Estimates from a network trained on simulations for possibly hypothetical materials

HfVGaO4 (space group Cc) by ML-r2SCAN+U → vib. free energy (1000 K) -242 meV/atom
LiCuO (space group I4/mmm, #139), H_i center by ML-r2SCAN with HSE06 band edges (remark: further charges may be stable) → (0/-) charge transition level below the CBM 0.76 eV
La3Mg4Y4 (space group Immm, #71) by ML-r²SCAN → reflectance at 650 nm 62.7 %
Cu2MgVS4 (space group Pmn21, #31), Va_Cu center by ML-HSE (remark: further charges may be stable) → (0/-) charge transition level below the CBM 1.46 eV
MnNiZnGa (space group P4mm, #99) by ML-r²SCAN → CIELAB lightness 75.1
LiCu2PS4 (space group I-42m, #121) by ML-r²SCAN → vib. free energy (298 K) 5 meV/atom
NaRhF6 (space group R-3, #148) by ML-r²SCAN → hole effective mass along the c axis 21.5 m₀
orthorhombic In4Se3(010)/orthorhombic LaOS(201) heterointerface by ML-r2SCAN+rVV10 with HSE06 band edges → Ec(In4Se3) - Ec(LaOS) -1.22 eV